Calculated results with some random noise added

HfO2 (hafnium oxide) (space group Pca21, No. 29), F-vacancy pair (F_O–v_Hf) by approximate HSE06 (remark: the host may rearrange around F_O–v_Hf(0); F_O–v_Hf can rearrange into a lower defect) => transition level ε(0/−) measured from the VBM 1.4 eV
HfZrO4 (HZO) (space group Pc, No. 7), N-W pair (N_O–W_Hf), long-range-ordered alloy by approximate HSE06 (remark: a level of N_O–W_Hf may be missing) => transition level ε(0/−) measured from the VBM 4.43 eV
sapphire (alumina), C-Ti pair (C_O–Ti_Al) by approximate HSE06 => transition level ε(3+/+) measured from the VBM 2.25 eV
zinc-blende gallium antimonide (space group F-43m, No. 216), Si-vacancy pair (Si_Sb–v_Sb) by approximate HSE06 (remark: Si_Sb–v_Sb(-2) can rearrange into a lower defect; the host may rearrange around Si_Sb–v_Sb(-2); Si_Sb–v_Sb can rearrange into a lower defect) => transition level ε(0/2−) measured from the VBM 0.52 eV
rutile tin dioxide, substitutional Ca impurity at the Sn site (Ca_Sn) by approximate HSE06 => transition level ε(+/0) measured from the VBM 0.6 eV
InGaZnO4 (IGZO) (space group P2/m, No. 10), Zn-vacancy pair (Zn_Ga–v_O), long-range-ordered alloy by approximate HSE06 => transition level ε(+/−) measured from the VBM 2.76 eV
diamond cubic Si (space group Fd-3m), As on Si's site next to Pt on Si's site by approximate HSE06 => transition level ε(+/0) measured from the VBM 1.02 eV
beta-Ga2O3 (space group C2/m), interstitial O next to interstitial O by approximate HSE06 => transition level ε(0/2−) measured from the VBM 3.2 eV